Estimates, from a fitted model

Columns: ML-estimated band gap [eV]; ML-estimated melting point [K]; ML-estimated Debye temperature [kelvins]; ML-estimated total thermal conductivity [W/mK]
Mg0.95Mn0.05O (magnesium manganese oxide) | 5.65 2581 886 17
NaInS1.59Se0.41 | 2.87 1191 274 1.4
FeBiSeO6 | 2.40 1119 369 3.0
Ce0.25Nd0.75CaAsO | 1.24 2033 307 2.0
Mg4Bi4In2O13 (magnesium bismuth indium oxide) (Pbam, No. 55) | 2.92 1420 346 1.9
Mg0.105Cu0.045Bi2O3 (magnesium copper bismuth oxide) | 2.91 1141 237 1.1
FePO3 | 3.26 1253 490 3.8
BFe2As3O12 | 3.07 1162 434 4.6